## SnBr<sub>2</sub> in R-3m
ML-r2SCAN+rVV10 results
rigidity modulus: 6.8 GPa

## Bi<sub>3</sub>AsTe<sub>6</sub> in P2<sub>1</sub>/m
ML-r²SCAN results
rigidity modulus: 8.3 GPa

## Mg<sub>5</sub>RhGa<sub>2</sub> in Pbam
ML-r²SCAN results
rigidity modulus: 30.5 GPa

## Ba<sub>2</sub>PdCu in Pmmn
ML-r²SCAN results
rigidity modulus: 9.8 GPa

## RbZnIn<sub>2</sub>P<sub>3</sub> in Ama2
ML-r²SCAN results
rigidity modulus: 25.1 GPa

## YSnTe<sub>3</sub> in P2<sub>1</sub>/m
ML-r2SCAN+rVV10 results
rigidity modulus: 11.7 GPa

## Au2IrGa4 in Cmmm
ML-r²SCAN results
rigidity modulus: 34.3 GPa

## SrLa<sub>2</sub>Zn in P4/mmm
ML-r²SCAN results
rigidity modulus: 15.5 GPa

## Ti<sub>6</sub>ZnGa<sub>2</sub> in C2/m
ML-LDA results
rigidity modulus: 57 GPa

## Mg<sub>2</sub>ZnNi<sub>6</sub>Ge<sub>9</sub> in P-1
ML-PBEsol results
rigidity modulus: 46.0 GPa

## CaLuThB<sub>3</sub>N<sub>6</sub> in P-1
ML-r²SCAN results
rigidity modulus: 68 GPa

## Sc<sub>3</sub>V<sub>3</sub>Sn<sub>5</sub> in P6<sub>3</sub>/mmc
ML-r²SCAN results
rigidity modulus: 64 GPa

## AlTi<sub>3</sub>Ir<sub>4</sub> in R-3m
ML-r²SCAN results
rigidity modulus: 78 GPa

## Ba<sub>3</sub>Ni<sub>7</sub>P<sub>2</sub> in R-3m
ML-r²SCAN results
rigidity modulus: 28.2 GPa

## SrO<sub>6</sub>In<sub>4</sub> in P-6m2
ML-r²SCAN results
rigidity modulus: 41.1 GPa

## HfCrGe in Pnma
ML-r²SCAN results
rigidity modulus: 83 GPa